Estimated by a model fitted to DFT

Ni(001) on MoSi2(101) (molybdenum disilicide structure) by ML-estimated r2SCAN+rVV10 (remark: this method has passed no lab check, and failed one on pairs that react) -> work of separation W_sep 4.39 J/m²
RuGa2(111) covered by Ti2O(0001) by ML-estimated r2SCAN+rVV10 (remark: this method failed a lab check: work of separation) -> work of separation W_sep 3.54 J/m²
GaF3(01-12) covered by Ti2GaN(0001) by ML-estimated r2SCAN+rVV10 (remark: this method failed a lab check: work of separation) -> work of separation W_sep 2.84 J/m²
Sr3Ti2O7(001) covered by Ta(110) by ML-estimated r2SCAN+rVV10 (remark: this method failed a lab check: work of separation) -> work of separation W_sep 1.88 J/m²
P4/nmm NdOCl(001) on Cmcm Sr3Sn2O7(100) by ML-estimated r2SCAN+rVV10 -> work of separation W_sep 0.6 J/m²
W5Si3(101) covered by VIr3(111) by ML-estimated r2SCAN+rVV10 -> work of separation W_sep 5.07 J/m²
CuNbO3(110) covered by V3B2(100) by ML-estimated r2SCAN+rVV10 (remark: this method failed a lab check: work of separation) -> work of separation W_sep 2.86 J/m²
Sn(100) covered by FeRh(100) by ML-estimated r2SCAN+rVV10 -> work of separation W_sep 2.96 J/m²
CeO2(111) covered by GdNbO4(22-1) by ML-estimated r2SCAN+rVV10 -> work of separation W_sep 1.5 J/m²
ScGe2(010) covered by Pb(111) by ML-estimated r2SCAN+rVV10 -> work of separation W_sep 1.35 J/m²
Ga2Te5(100) covered by IrGe(101) by ML-estimated r2SCAN+rVV10 (remark: this method failed a lab check: work of separation) -> work of separation W_sep 1.06 J/m²
Pb2ZrTiO6(100) [perovskite (110)] covered by ZnSe(110) by ML-estimated r2SCAN+rVV10 -> work of separation W_sep 0.97 J/m²
SrTiN2(001) covered by VP(10-10) by ML-estimated r2SCAN+rVV10 (remark: this method failed a lab check: work of separation) -> work of separation W_sep 0.68 J/m²
P4/mbm V3B2(201) on Fm-3m YSe(100) by ML-estimated r2SCAN+rVV10 -> work of separation W_sep 2.04 J/m²
Sr2TiO4(001) covered by ZrH2(101) by ML-estimated r2SCAN+rVV10 (remark: this method failed a lab check: work of separation) -> work of separation W_sep 0.94 J/m²
PdS(101) covered by PtSn2(110) by ML-estimated r2SCAN+rVV10 (remark: this method failed a lab check: work of separation) -> work of separation W_sep 1.41 J/m²